We used a machine-learned model to estimate what the named method would give for every value below; these are not calculations or measurements. Some random noise has been added.

For the segregation energy (best interface site versus semiconductor bulk, negative values favour pile-up) of the CoSi/Si(110) heterointerface hosting one Be atom in place of a host Si atom (remark: an idealized interface), surrogate r²SCAN yields -1.99 eV.
For interstitial Nb sitting between the Ti5Si3 film and the Ge(001) surface (remark: an idealized interface), surrogate r²SCAN gives the segregation energy (best interface site versus semiconductor bulk, negative values favour pile-up) as -2.90 eV.
System: an extra Au atom between lattice sites at the Pt2Ge/Si(111) interface (remark: an idealized interface); functional: surrogate r²SCAN; segregation energy (energy change on moving the dopant from inside the semiconductor to its most stable interface site): about -2.14 eV.
Using surrogate r²SCAN, we find that the segregation energy (energy change on moving the dopant from inside the semiconductor to its most stable interface site) for the Ta0.7La0.3O2.2/Si(001) heterointerface hosting a substitutional Se atom (remark: an idealized interface; a learned potential made the glass) is about -0.6 eV.
Result for Ga on the Si sublattice at the plane of contact between Ti2In5 (relaxed from COD 7222709) and Si(001) (remark: an idealized interface), surrogate r²SCAN level, segregation energy per atom (most stable interface position minus a position inside the semiconductor): -0.6 eV.
Q: What is the surrogate r²SCAN dopant segregation energy (positive if the dopant prefers the semiconductor interior to every interface site) for one Cr atom in an interstitial position located at the Si(111)/Zr5Ge3 boundary (remark: an idealized interface)? A: about -2.82 eV.
